# Predictions of a model fitted to DFT for real and hypothetical materials

With ML-DFT (r2SCAN), we obtain for ErSc₆Tb₅ (space group R-3m) a permittivity at 633 nm (ε1) of -2.2.
With ML-DFT (r2SCAN), we obtain for C₂Nb₄Si (space group Cmcm) a permittivity at 633 nm (ε1) of -0.4.
Calculations on GeMg₁₄Sc (space group P4/mmm) with ML-DFT (r2SCAN) yield a permittivity at 633 nm (ε1) of -24.7.
With ML-DFT (r2SCAN), we obtain for CaAu2Ga6 (space group P4/mmm) a permittivity at 633 nm (ε1) of -27.3.
With ML-DFT (r2SCAN), we obtain for Ag₄FeSc₂Y₃ (space group Cm) a permittivity at 633 nm (ε1) of -3.7.
With ML-DFT (r2SCAN), we obtain for Hf₂Pt₃Sb (space group P4/mmm) a permittivity at 633 nm (ε1) of 0.4.
Calculations on Ag₃Cu₈La₁₀Rh₇ (space group P4₂/mmc) with ML-DFT (r2SCAN) yield a permittivity at 633 nm (ε1) of -1.3.
With ML-DFT (r2SCAN), we obtain for AsBaBiPd₂ (space group P2₁/m) a permittivity at 633 nm (ε1) of -4.4.
Calculations on Ag₂Pd₈Y (space group C2/m) with ML-DFT (r2SCAN) yield a permittivity at 633 nm (ε1) of -5.8.
With ML-DFT (r2SCAN), we obtain for Au₂Ir₃La₃Ni₃Y₃ (space group P-1) a permittivity at 633 nm (ε1) of 0.1.
Calculations on Si₃Y₂Zn (space group Fmmm) with ML-DFT (r2SCAN) yield a permittivity at 633 nm (ε1) of -2.9.
Calculations on CoCrAl2 (space group P4/mmm) with ML-DFT (r2SCAN) yield a permittivity at 633 nm (ε1) of 4.8.